Estimates, from a fitted model

# ML-estimated thermal conductivity [W/(cm K)]; ML-estimated elastic modulus E [GPa]
SmTlHg3Te2Se3: 0.00315 41
orthorhombic LaCsAg<sub>2</sub>Se<sub>3</sub> (Pnma): 0.00400 41
Fe<sub>1.95</sub>Mg<sub>0.05</sub>SiO<sub>4</sub>: 0.0297 140
Ba<sub>2</sub>GdTaO<sub>6</sub>: 0.0283 180
monoclinic NaY(MoO<sub>4</sub>)<sub>2</sub> (C2/c): 0.0302 90
orthorhombic NiBiSCl<sub>2</sub> (Cmcm): 0.0099 50
trigonal ZrS<sub>0.76</sub>Se<sub>1.24</sub> (P-3m1): 0.060 60
SnTl<sub>4</sub>Cl<sub>6</sub>: 0.00329 22